Task: estimate the ML-r²SCAN result for the (2-1-12) surface of V12C3N (P312).
Answer: surface energy σ 2.9 J m⁻²

Q: What does ML-r²SCAN give for orthorhombic Ag5Sn3(111) surface (Cmcm, no. 63)?
A: The surface energy σ is 0.6 J m⁻².